Estimates, from a fitted model

# ML-estimated forbidden gap [eV]
Ag2Se3Si: 1.9
Mo0.99Ti0.01S2: 1.8
Hg7.5As3.92P0.08Cl6: 1.8
AlN0.95C0.05: 5.8
LaCu0.4Si0.2Te1.8: 1.0
Y0.01Sc0.99PO4: 7.1
KLaS3Zn: 3.4
Gd2Na0.3O2.88S0.04: 5.3
Zn0.7Mn0.3Ga2Se4: 2.4
Ca0.08Eu1.92Si5N8: 2.8
Mn0.59Zn0.41GeN2: 2.6
BaTi0.95Al0.05O3: 3.2
CeP2YO8: 4.4
Te5Sb2: 0.48
CsGdSe2: 3.1
Br3Cl4Cr3Cs: 2.6
RuS1.35Se0.6: 1.2
Zn0.3Ga0.74P0.7S0.26: 2.3
AlCa2InTe5: 1.5
Cs0.2Rb0.8ReO4: 4.5
Ba3S2Se: 3.5
orthorhombic Ge0.2Sn0.8Se (space group Pnma, #62): 0.9
BaCuInS3: 2.2
Zn0.8S0.7Ga0.2P0.3: 2.7